Estimates, from a fitted model

ML-estimated formation enthalpy [eV/atom]:
Rh1 Zn2 -0.40
Ba3 Be2 F10 -4.00
Lu2 O1 -2.10
Fe<sub>1.9</sub>Cu<sub>0.1</sub>O<sub>3</sub> -1.67
Er4 Ni1 S1 -0.89
Eu4 P2 S3 -1.95
NdMo2 0.08
Mn1 N2 0.06
RbP3H5N7 -0.50
K1 N1 O4 -0.78
O7 Pt2 Sm2 -2.21
CuPb5C4Cl4O12 -1.40
K<sub>0.8</sub>Tl<sub>0.2</sub>BF<sub>4</sub> -3.06
Eu7.5As3.2P0.8O6 -2.51
PtNi5 -0.07
PPbN3 0.00